Crystal  Space group  Theory  Average electron effective mass [m0]
CaNbO$_{2}$N  I4cm  ML-r2SCAN meta-GGA  0.55
NaLiMgSe2  P3m1  ML-r2SCAN meta-GGA  0.240
B$_{2}$H$_{5}$Cl  P2$_{1}$/c  ML-r²SCAN+rVV10  1.67
Na$_{2}$BeSiSe$_{4}$  I$\bar{4}$2m  ML-r²SCAN+rVV10  0.43